Estimates, from a fitted model

Columns: ML-estimated total thermal conductivity [W/(m K)]; ML-estimated shear modulus G [GPa]; ML-estimated Debye temperature [K]
Si₀.₀₂Sb₀.₉₈ is 11.0 21.6 200
Cu3NbTe3.9Cd0.1 is 3.10 21.6 210
Zn₀.₆₇₂Cd₀.₁₆₈Fe₀.₀₄Mg₀.₁₂Se is 2.46 22.2 240
AgRh2SbSe5 is 0.90 25.7 200
P₃PrS₉ is 1.19 12.5 230
I4/mmm K4SbSe3 is 0.82 7.5 160
Ga₂S₆SnSr is 0.99 19.8 260
B₂Ca₅Sb₆ is 1.87 23.9 240